Machine-learning estimates, not calculations

Q: What does estimated r2SCAN give for mobile interstitial Zn [0] in SiC (F-43m) (3C)?
A: The activation energy for migration is 1.53 eV.

Task: estimate the ML-predicted HSE06 result for interstitial H next to interstitial Ni in ferroelectric orthorhombic HfO2 (remark: shallow levels aren't counted).
Answer: transition level below conduction band (-1/-3) 0.62 eV